Formula; Space group; Case; Functional; Remark; (0/−) CTL above the VBM [eV]
KGd(SeO4)2; P-3m1; Se on Gd's site; ML-HSE; further charges may be stable; 3.33
SrCa2O3; P-3m1; substitutional Hg on the Ca site; ML-r2SCAN with HSE06 band edges; further charges may be stable; 4.17
half-Heusler yttrium platinum antimonide; -; substitutional Cr on the Sb site; ML-r2SCAN with HSE06 band edges; further charges may be stable; 0.21
Bi6ZrO8(AsO4)2; C2; Fe on Zr's site; ML-r2SCAN with HSE06 band edges; further charges may be stable; 1.26